Estimated by a model fitted to DFT

ML-estimated HSE run on CdTe (F-43m), Ba migration by the vacancy mechanism, zinc-blende, on Cd's site, paired with a vacancy of Cd, charge -2 finished: migration barrier = 1.63 eV
estimated HSE run on Ge, Ti on a lattice site neighboring In on a lattice site (Ti_Ge–In_Ge) finished: binding energy (positive if they attract) (between neutral defects) = 0.02 eV
ML-HSE run on bulk 2H-WSe2, Hf interstitial migration, q=+2 finished: migration barrier = 1.77 eV
estimated HSE run on cubic diamond (C), Sb on a lattice site neighboring N on a lattice site (Sb_C–N_C) finished: binding energy (positive if they attract) (Fermi level at mid-gap) = 0.31 eV
estimated HSE run on rutile GeO2, interstitial Fe neighboring Ge-site In (Fe_i–In_Ge) finished: binding energy (positive if they attract) (In_Ge(-1) + Fe_i(+1) → In_Ge–Fe_i(0)) = 0.59 eV
surrogate HSE run on ferroelectric orthorhombic HfO2, Hf-site W neighboring Hf-site Nb (W_Hf–Nb_Hf) finished: binding energy (positive if they attract) (between neutral defects) = 0.17 eV
estimated HSE run on bixbyite In2O3, In-site W neighboring O-site Ga (W_In–Ga_O) finished: binding energy (positive if they attract) (Ga_O(+5) + W_In(+3) → Ga_O–W_In(+8)) = -3.27 eV
surrogate HSE run on ordered zinc-blende SiGe, O interstitial migration, q=-2 finished: migration barrier = 1.83 eV
ML-estimated HSE run on beta-Ga2O3 (C2/m), O-site Si neighboring Ga-site Ge (Si_O–Ge_Ga) finished: binding energy (positive if they attract) (Ge_Ga(+1) + Si_O(-1) → Ge_Ga–Si_O(0)) = 0.96 eV
ML-HSE run on alpha-quartz SiO2 (P3221), Br on O's site next to interstitial H finished: binding energy (positive if they attract) (between neutral defects) = 3.87 eV
surrogate r²SCAN run on bulk 2H-WS2, Ta interstitial migration, q=+1 finished: migration barrier = 1.32 eV
estimated HSE run on wurtzite GaN (P63mc), Cu on Ga's site next to P on Ga's site finished: binding energy (positive if they attract) (Cu_Ga(-2) + P_Ga(+2) → Cu_Ga–P_Ga(0)) = 1.97 eV
ML-estimated HSE run on tetragonal SrTiO3, Ti-site Cu neighboring Sr-site Ba (Cu_Ti–Ba_Sr) (remark: shallow levels aren't counted) finished: transition level above valence band (+1/0) = 0.41 eV
surrogate HSE run on 4H-SiC, Si-site O neighboring Si-site Ga (O_Si–Ga_Si) finished: binding energy (positive if they attract) (between neutral defects) = 1.77 eV
surrogate HSE run on Si, P on a lattice site neighboring Ag on a lattice site (P_Si–Ag_Si) finished: binding energy (positive if they attract) (between neutral defects) = 1.51 eV
ML-estimated HSE run on monoclinic ZrO2 (P21/c), Si on Zr's site next to interstitial K (remark: shallow levels aren't counted) finished: transition level above valence band (+1/0) = 4.6 eV
ML-predicted HSE run on CaF2 (Fm-3m), Ca vacancy defect neighboring Ca-site Si (Vac_Ca–Si_Ca) finished: binding energy (positive if they attract) (between neutral defects) = 11.43 eV
ML-predicted r²SCAN run on garnet Y3Al5O12, migration of the C_O–Vac_O pair, q=-2 finished: migration barrier = 3.56 eV
ML-estimated HSE run on molybdenite (MoS2) (P6_3/mmc), Mo-site Sr neighboring Mo-site Nb (Sr_Mo–Nb_Mo) (remark: shallow levels aren't counted) finished: transition level above valence band (-2/-3) = 1.23 eV
estimated HSE run on HfZrO4 (Pc), Ga on O's site next to interstitial Cr, an ordered alloy (remark: shallow levels aren't counted) finished: transition level above valence band (+2/+1) = 2.64 eV
ML-HSE run on Cu2O (Pn-3m), interstitial N neighboring Cu-site Zr (N_i–Zr_Cu) (remark: shallow levels aren't counted) finished: transition level above valence band (+1/0) = 0.32 eV
ML-estimated HSE run on BN (F-43m), B-site Mg neighboring N-site C (Mg_B–C_N) finished: binding energy (positive if they attract) (C_N(0) + Mg_B(0) → C_N–Mg_B(0)) = 1.14 eV
ML-estimated HSE run on zinc-blende ZnS, Zn-site Nb neighboring Zn-site Mg (Nb_Zn–Mg_Zn) (remark: shallow levels aren't counted) finished: transition level above valence band (+1/0) = 2.54 eV
ML-estimated r²SCAN run on NiSi2 (Fm-3m), Cu migration by the vacancy mechanism, fluorite-type, on Si's site, paired with a vacancy of Si finished: migration barrier = 1.66 eV